Formula  Space group  Method  Cohesive energy Ec [eV per atom]
Fe₃SiAl₄  #123  ML-DFT (r2SCAN)  4.3
Ho₄MnGa  #139  ML-DFT (r2SCAN)  4.1
Y(NH₃)(BH₄)₃  #36  ML-r²SCAN+rVV10  3.5
CuAg₆Al₄  #187  ML-DFT (r2SCAN)  3.2
Na₄LuMg₄B₃O₁₂  #15  ML-r²SCAN+rVV10  5.7
ZrCoNi₄  #216  ML-DFT (r2SCAN)  5.1
Ta₂Nb₄Mo  #166  ML-DFT (r2SCAN)  6.8
Pr2PbSe2S2  Fmmm  ML-r²SCAN+rVV10  5.2
PdO2  P2/m  ML-DFT (r2SCAN)  3.6
Sc30Co5Ru3Au2  P21  ML-DFT (r2SCAN)  4.5
La₅Sb₂P  #15  ML-r²SCAN+rVV10  5.0
Hf4N3Bi  P63/mmc  ML-DFT (r2SCAN)  6.7
U₃Mn₃Ni₂Pt₂₄  #38  ML-DFT (r2SCAN)  5.9
Zr3ScSi3Pd3Br5  P2/m  ML-DFT (r2SCAN)  4.8
Al₃Ga₅Pd₆Pt  #12  ML-DFT (r2SCAN)  4.4
Ca₂Rh₂Bi  #71  ML-DFT (r2SCAN)  4.0